Estimates for ideal, clean interfaces

Pna21 ZnSiN2(010) on P21/m ZrS3(001) by estimated r²SCAN+rVV10 -> work of separation 0.4 J/m²
CoAl (110) on top of Al2SiO5 (001) by estimated r²SCAN+rVV10 (remark: this method failed a lab check: a work of adhesion's change between two substrates) -> work of separation 1.1 J/m²
rhombohedral NiS (11-20)/hexagonal WB2 (10-12) stack by estimated r²SCAN+rVV10 -> work of separation 2.3 J/m²
3C-Ag (100)/cubic MgRh2O4 (100) stack by estimated r²SCAN+rVV10 (remark: this method failed a lab check: work of separation) -> work of separation 1.6 J/m²
cubic ZrRu (111)/face-centered cubic Au (110) stack by estimated r²SCAN+rVV10 -> work of separation 3.7 J/m²
cubic NiAl (111)/B2 TmTl (111) stack by estimated r²SCAN+rVV10 -> work of separation 2.9 J/m²
matlockite-type BaHCl (001)/rhombohedral Ca2AsI (10-14) stack by estimated r²SCAN+rVV10 -> work of separation 0.8 J/m²
orthorhombic PtGe (001)/orthorhombic perovskite SrNbO3 (010) stack by estimated r²SCAN+rVV10 -> work of separation 1.7 J/m²
rutile-type IrO2 (101)/MgCu2-type ZrW2 (111) stack by estimated r²SCAN+rVV10 -> work of separation 6 J/m²
cubic SrTl (110)/rhombohedral CaCN2 (11-20) stack by estimated r²SCAN+rVV10 (remark: this method failed a lab check: work of separation) -> work of separation 1.1 J/m²
Ca (001) on top of ZrC (001) by estimated r²SCAN+rVV10 (remark: this method has passed no lab check, and failed one on pairs that react) -> work of separation 1.5 J/m²
trigonal Pd3P2S8 (0001)/trigonal TiS2 (0001) stack by estimated r²SCAN+rVV10 -> work of separation 0.1 J/m²
hexagonal Ta4AlC3 (0001)/cubic Yb (100) stack by estimated r²SCAN+rVV10 -> work of separation 2.6 J/m²
Ca (001) on top of BeAl2O4 (100) by estimated r²SCAN+rVV10 (remark: this method failed a lab check: a work of adhesion's change between two substrates) -> work of separation 1.8 J/m²
Ce (001) on top of ZrSiO4 (101) by estimated r²SCAN+rVV10 (remark: this method failed a lab check: a work of adhesion's change between two substrates) -> work of separation 1.9 J/m²
Cu3Au-type VIr3 (111)/3C-Ag (111) stack by estimated r²SCAN+rVV10 -> work of separation 3 J/m²